Compound; Symmetry; Functional; Estimated band gap [eV]
NH4InI3; Pmm2, No. 25; ML-HSE06; 1.1
Bi4In2Li3Na3Te12; I-4, No. 82; ML-HSE06; 1.6
Ir7ZnMg8Cl48; R-3, No. 148; ML-HSE06; 0.1
NbSn16Ca7O32; Cm, No. 8; ML-HSE06; 1.4
Gd22Pb2O35; P2/m, No. 10; ML-HSE06; 3.4
CuSr2BaO5; I41/amd, No. 141; ML-HSE06; 0.3
Rh3Hf2Li; Cmcm, No. 63; ML-HSE06; 0.0
Sn3Sr2Ba17Sb3As12; R3, No. 146; ML-HSE06; 0.6
Ba2Ge3Te2O12; Fdd2, No. 43; ML-HSE06; 4.6
U2Tl7NaO10; P1, No. 1; ML-HSE06; 2.7
CeLaTl2Se4; P2/m, No. 10; ML-GW (G0W0@r²SCAN); 2.0
Cu4Sr9Na3N2; P21/c, No. 14; ML-HSE06; 0.0
Sc9Tl9TeMo2O36; I4, No. 79; ML-HSE06; 2.4
Al2Ag2TeS3; C2, No. 5; ML-DD-RSH-CAM with spin-orbit coupling; 3.1
BaSnS2; R-3; ML-HSE06; 2.3
TaMoSb3; C2, No. 5; ML-HSE06; 0.0